Estimates, from a fitted model

Room-temperature ML-estimated band gap of ZrB₂O₃F₂: 4.9 eV